{"formula": "R-3m Bi(01-12) on Pnma BaSi2O5(100), fit 2", "xc": "ML-r2SCAN+rVV10 with HSE06 band edges", "remark": "this method failed a lab check", "n-SBH [eV]": 4.0}
{"formula": "Pd2NCl7", "sg": "P-1", "xc": "ML-r2SCAN+U+rVV10", "bulk modulus [GPa]": 15}
{"formula": "Sc9Nb2TeCS13", "sg": "P-6m2", "xc": "ML-r2SCAN+rVV10", "estimated Eg [eV]": 0.0}
{"formula": "Ag", "sg": "P63/mmc", "case": "dilute W solute", "xc": "ML-r²SCAN", "solution energy relative to the elemental solute [eV]": 3.3}
{"formula": "HgZnSn2Sb4", "sg": "I-4", "xc": "ML-r2SCAN+rVV10", "formation enthalpy [eV/atom]": 0.0}
{"formula": "Ti6Te3SF2", "sg": "Imm2", "xc": "ML-r²SCAN", "remark": "without LO-TO splitting", "highest-frequency Γ mode without LO–TO splitting [cm^-1]": 407}
{"formula": "amorphous Zr–Ta–B–O (16.3 at.% Zr, 12.1 at.% Ta, 3.5 at.% B and 68.1 at.% O)", "xc": "ML-r2SCAN+rVV10", "remark": "a learned potential made the glass", "mass density [g/cm3]": 6.3}
{"formula": "ScMn2B6", "sg": "Immm", "xc": "ML-r²SCAN", "estimated Eg [eV]": 0.0}